Neither calculated nor measured, every value below is a machine-learned model's estimate of what the named method would find. Some random noise has been added.

Result for one Al atom in an interstitial position attached to the vacancy-dopant cluster AlV in Ge (remark: all defects neutral), ML-HSE06 level, interstitial trapping energy: about 4.40 eV.
According to ML-r2SCAN, the impurity-modified work of separation for the Bi(0001)/Ta-ended TaB2(0001) (aluminium diboride structure) interface after the addition of Cl at a coverage of 1.14 ML (remark: not checked against measurements) equals 0.14 J/m².
If you need the pair binding energy (neutral charge states, negative if unbound) for the first-neighbour pair formed by an interstitial vanadium atom and the Zn-on-Ge substitution in Ge (Fd-3m), ML-HSE06 gives 1.4 eV.
For reference, the ML-r2SCAN+rVV10 film-substrate work of separation (including relaxation, with the impurity remaining on the surface where it is more stable) for Na(110) on B-ended aluminium diboride-type TiB2(0001) with S at a coverage of 1/3 ML trapped beneath the film (remark: this method has passed no lab check, and failed one on pairs that react) is about 1.6 J/m2.
For reference, the ML-HSE06 pair stabilization energy (energy saved by combining two neutral defects into a neutral complex) for the nearest-neighbour pair of Ag on the Ti sublattice and Zn on the Ti sublattice in anatase TiO2 is about -0.29 eV.
For the YPb2/Si(111) interface with the W_i defect (remark: an idealized interface), we find the ML-r2SCAN minimum segregation energy (interface minus semiconductor interior, at the most favourable site) to be -1.3 eV.
ML-HSE06 pair dissociation energy (energy needed to split the neutral pair into isolated neutral defects) for a substitutional P atom next to substitutional Te in germanium: about 0.48 eV.
The ML-r2SCAN work of separation (relaxed separated slabs minus the joined interface, per unit area, with the impurity on its preferred side) for the interface between K(110) and Ta-ended TaN(0001) (tungsten carbide structure) containing 6.7 O atoms per square nanometre (remark: not checked against measurements) is 0.92 J/m2.
With exchange and correlation described by ML-r2SCAN, the work of separation for Ru(0001) in contact with B-ended VB2(0001) (aluminium diboride structure) across an interface containing S at a coverage of 0.56 ML (remark: not checked against measurements) is 0.1 J/m².
ML-HSE06 predicts the binding energy (energy released when two neutral defects form a neutral pair) for Ba at a site normally held by Ti with P occupying one Sr site as its nearest neighbour in tetragonal SrTiO3 to be about 3.54 eV.
We consider a single Sc interstitial at the Si(111) face beneath a layer of W5Si3 (W5Si3 type) (remark: an idealized interface), for which the ML-r2SCAN interfacial dopant segregation energy is -2.03 eV.
